These calculated values have been blurred a little, so none is exact

wurtzite AlN, -3 state of In_Al + V_Al complex by approximate r2SCAN => kinetic barrier to long-range diffusion (within the (0 0 1) plane) 3.3 eV